Surrogate-model predictions

crystal  theory  remark  result
Hf(0001)/B-terminated YB2(0001) stack  estimated r2SCAN+rVV10  this method has passed no lab check, and failed one on pairs that react  work of separation (WoS) 7.56 J/m2
YbIn(111) on a La2Si2O7(001) substrate  estimated r2SCAN+rVV10  this method failed a lab check: work of separation  work of interfacial separation 1.77 J/m2
YH2(110) on a ZrCoBi(110) substrate  estimated r2SCAN+rVV10  this method failed a lab check: work of separation  work of interfacial separation 1.74 J/m2
ScSi(010) on a Ta(110) substrate  estimated r2SCAN+rVV10  -  work of interfacial separation 3.18 J/m2
TiAl(101) on a Sr(0001) substrate  estimated r2SCAN+rVV10  -  work of interfacial separation 1.71 J/m2
R-3c LaAlO3(10-14) on Pnma Rb2ZnCl4(010)  estimated r2SCAN+rVV10  -  work of interfacial separation 0.78 J/m2
In(110) on a Cr2AlC(0001) substrate  estimated r2SCAN+rVV10  -  work of interfacial separation 3.06 J/m2
MgAu(111) on a TiSi2(001) (Fddd) substrate  estimated r2SCAN+rVV10  -  work of interfacial separation 2.35 J/m2